Learned estimates of DFT results:

Calculations on Fm-3m TiN(100) on I23 Bi12GeO20(110) with ML-r2SCAN+rVV10 (remark: this method failed a lab check) yield a work of separation of 1.3 J/m².
With ML-r2SCAN+rVV10 with HSE06 band edges, we obtain for P4mm BaTiO3(110) on Fm-3m LiI(100), fit 2 a valence offset (film less substrate) of -1.7 eV.
Calculations on MgMo₂O₈Sr [P3̄m1] with ML-HSE06 yield an estimated band gap of 5.7 eV.
With ML-r²SCAN, we obtain for Nb₂O₈SiSr [C2/m] a mean electron effective mass of 2.6 electron masses.
Calculations on novgorodovaite (Ca₂(C₂O₄)Cl₂·2H₂O) with ML-r²SCAN yield a static dielectric constant of 6.5.
Calculations on Ag(111) on Zr-ended CaZrO3(010) (orthorhombic perovskite structure) with ML-r2SCAN+rVV10 (remark: this method failed a lab check) yield a work of separation of 0.9 J/m².
With ML-r2SCAN+rVV10, we obtain for a neutral oxygen-site vacancy in C₂₄H₂₂Cl₂N₄O₆ [P1̄] (O-rich limit) a formation energy of 1.7 eV.
Calculations on TiO₂ (110) [P4₂/mnm]/scheelite CaWO₄ (112) with ML-r2SCAN+rVV10 (remark: this method failed a lab check) yield a work of separation of 0.9 J/m².